Approximate values from a learned model for materials that may not exist.

[ML-DFT (r2SCAN)] Ni15ZnAl4 [P4/mmm]: shear elastic modulus = 98 GPa
[ML-DFT (r2SCAN)] non-crystalline ZrO2–Al2O3–HfO2 (59.9 mol% ZrO2, 27.4 mol% Al2O3, 12.7 mol% HfO2) (remark: a learned potential made the glass): static dielectric constant = 17.0
[ML-r2SCAN with hybrid band edges] 3C-SiC/a-Ca2La2O5 interface (remark: a learned potential made the glass; this method failed a lab check): ΔEc (barrier for electrons) = 2.55 eV
[ML-DFT (r2SCAN)] Li11O6 [P6_3/mmc]: compression modulus = 79 GPa
[ML-DFT (r2SCAN)] Sr2Ge2Si [I4_122], (323) surface plane: surface energy σ = 0.65 J/m^2
[an ML model of a dielectric-dependent hybrid+SOC] junction between YScO3 and LaSc0.25Ga0.75O3 grown on SrSnO3(001) (remark: this method failed a lab check): CBO (second layer relative to the first layer) = -0.22 eV
[ML-r2SCAN+U and HSE06] Mn8O10Cl3 [P1]: ε(0) = 11.1
[ML-DFT (r2SCAN)] stack with a mixed oxide of tungsten (75%) and tin (25%) between amorphous SiO2 and amorphous HfO2 (remark: a learned potential made the glass; this method failed a lab check; the HfO2 is largely crystalline): change in threshold voltage = -0.245 V